# Approximate values from a learned model for possibly hypothetical materials (not first-principles results)

crystal  symmetry  system  method  remark  formation energy with Fermi level at valence band top (charge -1) [eV]
Li₃Ga₃Te₂S₄  I-42d, #122  Ga vacancy defect, defect formation energy minimized over growth conditions  ML-r²SCAN with HSE06 band edges  further charges may be stable  3.82
GaAl3N4  Cm  interstitial H, in the growth that favours it most  ML-r²SCAN with HSE06 band edges  further charges may be stable  6.05
strontium telluride  Fm-3m, #225  N substitutional on Te, defect formation energy minimized over growth conditions  ML-r²SCAN+rVV10 with HSE06 band edges  further charges may be stable  3.40
RhAsTe  Pbca  As vacancy, in the growth that favours it most  ML-r²SCAN with HSE06 band edges  further charges may be stable  2.73